Throughout this document, values are a machine-learned model's estimates of what the named functional would produce, not calculations or measurements. Some random noise has been added.

ML-predicted DFT (r2SCAN) | Ni(001) in contact with SrO-terminated SrTiO3(001) (cubic perovskite type) across an interface containing B at an areal density of 10.5 nm^-2 (remark: not checked against measurements) | relaxed interfacial work of separation | 2.01 J m-2
For MoB(112) (α-MoB type) covered first with Mn at 0.90 monolayer coverage and then with Y(0001) (remark: not checked against measurements), the ML-predicted DFT (r2SCAN) relaxed film-substrate work of separation is 3.42 J m-2.
In ML-predicted r2SCAN+rVV10, the film-substrate work of separation (including relaxation, with the impurity remaining on the surface where it is more stable) associated with Tl(0001) bonded to MgB2(10-11) (aluminium diboride type) with a sheet density of 1.4e15 F atoms per cm² in between (remark: this method has passed no lab check, and failed one on pairs that react) is 0.62 J m-2.
When the Cu3Au(111)/IrO2(110) (rutile type) stack with Ti at 2.5 atoms per nm² between the layers (remark: this method has passed no lab check, and failed one on pairs that react) is treated with ML-predicted r2SCAN+rVV10, the interfacial work of separation is about 1.70 J m-2.
